Machine-learning estimates for real and hypothetical materials (not simulated directly):

[ML-r2SCAN] orthorhombic Mg6Ru5Fe (Immm, #71): lowest plasmon = 15.8 eV